# Properties predicted by machine learning for possibly hypothetical materials

compound & functional & remark & W_sep [J/m^2] \\
\hline
LaS(100) (Fm3̄m)/BaSnO₃(110) (Pm3̄m), lattice match 4 & ML-r2SCAN+rVV10 & this method failed a lab check & 2.27 \\